Estimates for ideal, clean interfaces

{"compound": "Au(111)–LaInO3(100) interface", "method": "estimated r2SCAN+rVV10", "remark": "this method failed a lab check: a work of adhesion's change between two substrates", "ideal work of separation [J/m^2]": 0.94}
{"compound": "P2/c Lu2WO6(101) grown on Pca21 HfO2(110)", "method": "estimated r2SCAN+rVV10", "ideal work of separation [J/m^2]": 2.48}
{"compound": "Pm-3m PrHg(110) grown on R-3m RbHoO2(10-14)", "method": "estimated r2SCAN+rVV10", "remark": "this method failed a lab check: work of separation", "ideal work of separation [J/m^2]": 1.15}
{"compound": "R-3m PtCoO2(0001) grown on I-42d CuAlTe2(110)", "method": "estimated r2SCAN+rVV10", "remark": "this method failed a lab check: work of separation", "ideal work of separation [J/m^2]": 3.24}
{"compound": "P-6m2 TaN(10-10) grown on Pnma YCuS2(100)", "method": "estimated r2SCAN+rVV10", "remark": "this method failed a lab check: work of separation", "ideal work of separation [J/m^2]": 0.32}
{"compound": "F-43m GaN(110) on P-4m2 Ga2AsP(112) [zincblende (110)]", "method": "estimated r2SCAN+rVV10", "ideal work of separation [J/m^2]": 1.79}
{"compound": "I4/mmm In(110) on P-3m1 NiTe2(0001)", "method": "estimated r2SCAN+rVV10", "ideal work of separation [J/m^2]": 0.73}
{"compound": "C2/m TaAs2(10-1) grown on C2/m NbAs2(20-1)", "method": "estimated r2SCAN+rVV10", "ideal work of separation [J/m^2]": 1.37}
{"compound": "P63/mmc Hf(10-11) grown on I4/mcm CuAl2(211)", "method": "estimated r2SCAN+rVV10", "ideal work of separation [J/m^2]": 3.54}
{"compound": "P63/mcm Hf5Al3N(10-10) grown on P4/mmm BaNb7O9(001)", "method": "estimated r2SCAN+rVV10", "ideal work of separation [J/m^2]": 1.75}
{"compound": "P63mc ZnS(10-10) [4H polytype] grown on P6/mmm Li3N(11-20)", "method": "estimated r2SCAN+rVV10", "ideal work of separation [J/m^2]": 1.54}
{"compound": "I-42m Cu2ZnGeSe4(101) grown on P63mc CuI(11-20)", "method": "estimated r2SCAN+rVV10", "ideal work of separation [J/m^2]": 0.41}
{"compound": "P63/mmc Tc(0001) grown on P63/mmc Al5C3N(0001)", "method": "estimated r2SCAN+rVV10", "remark": "this method failed a lab check: work of separation", "ideal work of separation [J/m^2]": 2.15}
{"compound": "R-3m As(0001) on P6/mmm ZrB2(0001)", "method": "estimated r2SCAN+rVV10", "ideal work of separation [J/m^2]": 2.15}
{"compound": "I4/mcm Ni2B(101) grown on Pm-3n W(100)", "method": "estimated r2SCAN+rVV10", "ideal work of separation [J/m^2]": 5.43}
{"compound": "R-3 CaSnO3(0001) grown on P-3m1 BaMg2P2(0001)", "method": "estimated r2SCAN+rVV10", "ideal work of separation [J/m^2]": 1.05}
{"compound": "Pm-3m NiAl(110) on C2/m Nb6C5(11-1)", "method": "estimated r2SCAN+rVV10", "ideal work of separation [J/m^2]": 2.93}
{"compound": "Fd-3m MgAl2O4(100) grown on Fm-3m BaO(100)", "method": "estimated r2SCAN+rVV10", "ideal work of separation [J/m^2]": 1.62}
{"compound": "I-42d CuBSe2(101) grown on Pca21 HfO2(210)", "method": "estimated r2SCAN+rVV10", "ideal work of separation [J/m^2]": 1.28}
{"compound": "Fm-3m Pd(100) grown on P63/m Si3N4(10-10)", "method": "estimated r2SCAN+rVV10", "remark": "this method failed a lab check: work of separation", "ideal work of separation [J/m^2]": 2.75}
{"compound": "Fm-3m Au(100) grown on Fm-3m NbC(100)", "method": "estimated r2SCAN+rVV10", "ideal work of separation [J/m^2]": 1.85}
{"compound": "Pm-3m VIr3(100) grown on Pm-3m Cu3Au(111)", "method": "estimated r2SCAN+rVV10", "ideal work of separation [J/m^2]": 4.25}
{"compound": "Fd-3m PrMg2(110) grown on P63/mmc Tm(0001)", "method": "estimated r2SCAN+rVV10", "ideal work of separation [J/m^2]": 2.09}
{"compound": "I41md TaP(001) grown on P3121 GaPO4(10-12)", "method": "estimated r2SCAN+rVV10", "remark": "this method failed a lab check: work of separation", "ideal work of separation [J/m^2]": 3.25}